Output of a DFT surrogate for materials that may not exist (not calculations)

formula & symmetry & functional & refractive index at 589 nm \\
\hline
CsAgCdCl$_4$ & P2$_1$/m, #11 & ML-r2SCAN+rVV10 shifted to the HSE06 gap & 1.79 \\
Cs$_2$Ca$_3$H$_8$ & C2/m, #12 & ML-r2SCAN shifted to the HSE06 gap & 1.78 \\
GdBiO3 & Fd-3m & ML-r2SCAN shifted to the HSE06 gap + spin-orbit coupling & 2.38 \\
Cs$_4$MgO$_3$ & P2$_1$/c, #14 & ML-r2SCAN+rVV10 shifted to the HSE06 gap & 1.91 \\
Na5TmW4O16 & P-1 & ML-r2SCAN shifted to the HSE06 gap & 1.90 \\
SrCa$_3$Er$_2$Mo$_2$O$_{12}$ & P2$_1$/c, #14 & ML-r2SCAN+U shifted to the HSE06 gap & 2.19 \\
C4Rb8F4S2Te & C2/c & ML-r2SCAN+rVV10 shifted to the HSE06 gap & 1.85 \\
K$_2$Mo$_4$O$_{13}$ & Pc, #7 & ML-r2SCAN+U & 2.21 \\